crystal; symmetry; case; method; remark; result
trigonal YSi2Ge2; P-3m1; neutral missing Ge atom (V_Ge), Ge-rich; ML-r2SCAN meta-GGA; -; defect formation energy 0.78 eV
a-Mo43W34B23; -; -; ML-r2SCAN meta-GGA; "a learned potential made the glass; the modulus is about 15% above a fully relaxed glass's"; Young's modulus 241 GPa